Predictions of a model fitted to DFT:

Task: estimate the ML-r2SCAN meta-GGA result for KGdC2O3 (P23).
Answer: optical dielectric constant calculated with r2SCAN 2.97

Q: What does ML-r2SCAN meta-GGA give for Cs2NaRhH6 (P-3m1)?
A: The high-frequency dielectric constant is 2.94.